Estimated by a model fitted to DFT

Within ML-predicted r²SCAN+rVV10, NiAl(110) on B-ended ScB2(0001) (aluminium diboride structure) (remark: this method has passed no lab check, and failed one on pairs that react) is found to have an interfacial cleavage energy of 4.06 J/m^2. orthorhombic Ir₂Si(001)/tetragonal Zr₂Si(101) was studied in ML-predicted r²SCAN+rVV10, where its work of separation (WoS) equals 4.7 J/m^2.